Estimated by a model fitted to DFT

Q: What does ML-estimated r2SCAN+rVV10 give for Fm-3m Pd(111) on Cmcm ZrTe5(010)?
A: The work of separation per unit area is 1.45 J/m2.

Task: estimate the ML-estimated r2SCAN+rVV10 result for I4/mcm Cr5B3(001) on I4/mmm Sr4P2O(001) (remark: this method failed a lab check: work of separation).
Answer: work of separation per unit area 1.99 J/m2

Q: What does ML-estimated r2SCAN+rVV10 give for CsCl-type NdHg(100) grown on tetragonal Cu2CdGeSe4(001) (remark: this method failed a lab check: work of separation)?
A: The work of separation per unit area is 2.48 J/m2.

Q: What does ML-estimated r2SCAN+rVV10 give for hexagonal Tc(10-11) grown on monoclinic Ta2Te3(20-1)?
A: The work of separation per unit area is 1.63 J/m2.

Q: What does ML-estimated r2SCAN+rVV10 give for L12 VRh3(110) grown on hexagonal WB2(0001)?
A: The work of separation per unit area is 5.58 J/m2.

Q: What does ML-estimated r2SCAN+rVV10 give for cubic HfRu(110) grown on orthorhombic Pd3Te2(010)?
A: The work of separation per unit area is 3.05 J/m2.

Q: What does ML-estimated r2SCAN+rVV10 give for the Ca(001)–molybdenum disilicide-structured MoSi2(001) interface (remark: this method has passed no lab check, and failed one on pairs that react)?
A: The interface separation energy is 2.49 J/m2.

Q: What does ML-estimated r2SCAN+rVV10 give for B2 HoMg(100) grown on orthorhombic Gd3GaO6(110) (remark: this method failed a lab check: work of separation)?
A: The work of separation per unit area is 2.03 J/m2.